- Sr2MgNbO6 (Fm-3m), (100) surface: ML-r2SCAN E_vac − EF 4.89 eV
- W₄MnSi₂(105) slab (Immm): ML-r2SCAN E_vac − EF 4.59 eV
- Mn2Al4Cu3Si (Pc), (100) surface: ML-RPBE E_vac − EF 4.33 eV
- YRuGe₂(112) slab (Cmcm): ML-r2SCAN E_vac − EF 4.17 eV